Output of a DFT surrogate for possibly hypothetical materials (not first-principles results).

Calculations on carbon replacing phosphorus in orthorhombic Cs$_2$Ba$_2$SbP (Cmm2) (growth conditions most conducive to defect formation) with ML-r²SCAN+rVV10 with HSE06 band edges (remark: further charges may be stable) yield an E$_{form}$ (E$_F$ at midgap) of 3.31 eV. With ML-r²SCAN+rVV10, we obtain for the (201) surface plane of orthorhombic La$_5$Zn$_2$As (Pbam) a work function Φ of 2.98 eV. Calculations on Zn3(BS3)2 (C2/m) with ML-r²SCAN+rVV10, averaged at 300 K yield a ⟨m$_h$*⟩ of 0.99 m₀. Calculations on trigonal LiTlZrF$_6$ (P$\bar{3}$1c) with ML-hybrid DFT (HSE06) yield a predicted energy band gap of 6.52 eV. With ML-r²SCAN+rVV10 with HSE06 band edges, we obtain for Co$_2$MnAl(100) on top of magnesium oxide (100), coincidence cell 2 (remark: this method failed a lab check) a Schottky barrier Φ$_n$ of 2.83 eV. With ML-HSE06 with spin–orbit coupling, we obtain for In0.25Ga0.75P0.375Sb0.625/CdS0.375Se0.5Te0.125 on InAs0.8125Sb0.1875(001) (remark: this method failed a lab check) a valence band offset E$_v$(In$_{0.25}$Ga$_{0.75}$P$_{0.375}$Sb$_{0.625}$) − E$_v$(CdS$_{0.375}$Se$_{0.5}$Te$_{0.125}$) of 1.14 eV. Calculations on the interface of ZnCdSe (Zn fraction 0.4375) with GeSn (Sn fraction 0.0625), pseudomorphic on AlAs(001) with ML-HSE06 with spin–orbit coupling (remark: this method failed a lab check) yield a conduction band offset E$_c$(Ge$_{0.9375}$Sn$_{0.0625}$) − E$_c$(Zn$_{0.4375}$Cd$_{0.5625}$Se) of 0.24 eV. Calculations on B-terminated hafnium diboride (0001) (aluminium diboride type) with a nickel monoaluminide (110) overlayer with ML-r²SCAN+rVV10 (remark: this method failed a lab check) yield a reversible work per unit area to separate the interface into two free surfaces of 4.06 J/m^2. With ML-r²SCAN+rVV10, we obtain for amorphous Hf51Pd31Zr11Si7 oxide (remark: a learned potential made the glass) a material density of 7.63 g/cc. With ML-r²SCAN+rVV10 with HSE06 band edges, we obtain for Pb(001) on MgTiO3(10−14) (ilmenite structure) a Schottky barrier Φ$_n$ of 0.95 eV. With ML-HSE06 with spin–orbit coupling, we obtain for the interface of GaAsP (P fraction 0.125) with ZnMgS (Zn fraction 0.4375), pseudomorphic on Si$_{0.5}$Ge$_{0.5}$(001) (remark: this method failed a lab check) a conduction band offset E$_c$(Zn$_{0.4375}$Mg$_{0.5625}$S) − E$_c$(GaAs$_{0.875}$P$_{0.125}$) of 0.23 eV. With ML-r²SCAN+rVV10 with HSE06 band edges, we obtain for monolayer ZrS2 on Re(10-10) (remark: this method failed a lab check) a Schottky barrier Φ$_n$ of 0.69 eV.